Compound & Space group & Case & Theory & Remark & Result \\
\hline
Ra(PF6)2 & P1, triclinic & germanium on the phosphorus site (Ge_P), Δμ at the growth limit of lowest defect ΔH_f & ML-r2SCAN+rVV10 with HSE06 band edges & further charges may be stable & formation energy with Fermi level in mid gap 0.1 eV \\
BaGaON & Pca21, orthorhombic & potassium on the barium site (K_Ba), Δμ at the growth limit of lowest defect ΔH_f & ML-r2SCAN with HSE06 band edges & further charges may be stable & formation energy with Fermi level in mid gap 0.6 eV \\
Al6Ge5 & R-3c, rhombohedral & antimony on the germanium site (Sb_Ge), Δμ at the growth limit of lowest defect ΔH_f & ML-r2SCAN with HSE06 band edges & further charges may be stable & formation energy with Fermi level in mid gap 0.7 eV \\
BaBe2As2 & I4/mcm, tetragonal & arsenic antisite on the barium site (As_Ba), Δμ at the growth limit of lowest defect ΔH_f & ML-r2SCAN with HSE06 band edges & further charges may be stable & formation energy with Fermi level in mid gap 2.1 eV \\
Ba2CaTe3 & P-3m1 & Sn on Te's site, in the growth that favours it most & ML-r2SCAN+rVV10 with HSE06 band edges & further charges may be stable & formation energy with Fermi level in mid gap 1.9 eV \\
BiAsTe3 & P21/m, monoclinic & fluorine on the arsenic site (F_As) & an ML model of the study of a defect (r2SCAN+rVV10, against HSE06's band edges) & further charges may be stable & defect's formation energy in mid-gap, under the growth that favours it 0.7 eV \\
SrMg2As2 & P-3m1, trigonal & hydrogen interstitial (H_i), Δμ at the growth limit of lowest defect ΔH_f & ML-r2SCAN+rVV10 with HSE06 band edges & further charges may be stable & formation energy with Fermi level in mid gap 1.7 eV \\
CdMg4Te4S & Imm2, orthorhombic & missing cadmium atom (v_Cd), Δμ at the growth limit of lowest defect ΔH_f & ML-r2SCAN+rVV10 with HSE06 band edges & further charges may be stable & formation energy with Fermi level in mid gap 1.5 eV \\
MnAl2GeN4 & I-42m, tetragonal & antimony on the germanium site (Sb_Ge) & an ML model of the study of a defect (r2SCAN, against HSE06's band edges) & further charges may be stable & defect's formation energy in mid-gap, under the growth that favours it 2.8 eV \\
KAsF6 & R-3m, rhombohedral & sulfur on the fluorine site (S_F), Δμ at the growth limit of lowest defect ΔH_f & ML-r2SCAN with HSE06 band edges & further charges may be stable & formation energy with Fermi level in mid gap 2.2 eV \\
HoAsO4 & I41/amd, tetragonal & chlorine on the oxygen site (Cl_O), Δμ at the growth limit of lowest defect ΔH_f & ML-r2SCAN with HSE06 band edges & further charges may be stable & formation energy with Fermi level in mid gap 2.4 eV \\
TcP3 & C2/m, monoclinic & hydrogen interstitial (H_i), Δμ at the growth limit of lowest defect ΔH_f & ML-r2SCAN with HSE06 band edges & further charges may be stable & formation energy with Fermi level in mid gap 1.3 eV \\
TlPS4 & I-4 & S on P's site, in the growth that favours it most & ML-r2SCAN+rVV10 with HSE06 band edges & further charges may be stable & formation energy with Fermi level in mid gap 1.5 eV \\
Ti7PoO16 & P-1, triclinic & aluminum on the titanium site (Al_Ti), Δμ at the growth limit of lowest defect ΔH_f & ML-r2SCAN with HSE06 band edges & further charges may be stable & formation energy with Fermi level in mid gap 0.3 eV \\
LuCuHfS4 & P4122 & Cu vacancy, in the growth that favours it most & ML-r2SCAN+rVV10 with HSE06 band edges & further charges may be stable & formation energy with Fermi level in mid gap 0.4 eV \\
CaMnSiS4 & Cmcm & Ca vacancy, in the growth that favours it most & ML-r2SCAN with HSE06 band edges & further charges may be stable & formation energy with Fermi level in mid gap 0.3 eV \\
CdZnGe2P4 & I-4 & Cu on Zn's site, in the growth that favours it most & ML-r2SCAN with HSE06 band edges & further charges may be stable & formation energy with Fermi level in mid gap 0.1 eV \\
AcYP2O8 & P2/c, monoclinic & hydrogen interstitial (H_i) & an ML model of the study of a defect (r2SCAN, against HSE06's band edges) & further charges may be stable & defect's formation energy in mid-gap, under the growth that favours it 1.6 eV \\
TiSn3O8 & Immm, orthorhombic & titanium self-interstitial (Ti_i), Δμ at the growth limit of lowest defect ΔH_f & ML-r2SCAN with HSE06 band edges & further charges may be stable & formation energy with Fermi level in mid gap 0.4 eV \\
WSb2O6 & Aea2 & interstitial W, in the growth that favours it most & ML-r2SCAN with HSE06 band edges & further charges may be stable & formation energy with Fermi level in mid gap 0.5 eV \\
In7GaO12 & C2/c, monoclinic & tin on the indium site (Sn_In), Δμ at the growth limit of lowest defect ΔH_f & ML-r2SCAN with HSE06 band edges & further charges may be stable & formation energy with Fermi level in mid gap -1.6 eV \\
Sr2Al4B3SbSe14 & P-1 & Al on Sb's site, in the growth that favours it most & ML-r2SCAN with HSE06 band edges & further charges may be stable & formation energy with Fermi level in mid gap 0.8 eV \\
BaTaF7 & Pa-3, cubic & zirconium on the fluorine site (Zr_F), Δμ at the growth limit of lowest defect ΔH_f & ML-r2SCAN with HSE06 band edges & further charges may be stable & formation energy with Fermi level in mid gap -0.3 eV \\
HfTi3O8 & P1 & interstitial H & an ML model of the study of a defect (r2SCAN, against HSE06's band edges, with one trapped carrier's self-interaction removed) & further charges may be stable & defect's formation energy in mid-gap, under the growth that favours it 0.0 eV \\
cubic CaF2 & - & magnesium on the calcium site (Mg_Ca), Δμ at the growth limit of lowest defect ΔH_f & ML-r2SCAN with HSE06 band edges & further charges may be stable & formation energy with Fermi level in mid gap 0.7 eV \\
Pb2ZrTiO6 & P4mm & Nb on Zr's site, in the growth that favours it most & ML-r2SCAN with HSE06 band edges & further charges may be stable & formation energy with Fermi level in mid gap 0.1 eV \\
Bi25GaO39 & P1 & Ag on Ga's site, in the growth that favours it most & ML-r2SCAN with HSE06 band edges & further charges may be stable & formation energy with Fermi level in mid gap 1.2 eV \\
NaTlS3 & Cmc21, orthorhombic & sodium antisite on the sulfur site (Na_S), Δμ at the growth limit of lowest defect ΔH_f & ML-r2SCAN+rVV10 with HSE06 band edges & further charges may be stable & formation energy with Fermi level in mid gap 1.3 eV \\
CdHgS2 & Pna21 & interstitial S, in the growth that favours it most & ML-r2SCAN with HSE06 band edges & further charges may be stable & formation energy with Fermi level in mid gap 1.2 eV \\
Cu3GaAl2Se6 & C2, monoclinic & chlorine on the selenium site (Cl_Se), Δμ at the growth limit of lowest defect ΔH_f & ML-r2SCAN with HSE06 band edges & further charges may be stable & formation energy with Fermi level in mid gap 1.2 eV \\
InAlN2 & Pna21 & interstitial H, in the growth that favours it most & ML-r2SCAN with HSE06 band edges & further charges may be stable & formation energy with Fermi level in mid gap 0.8 eV \\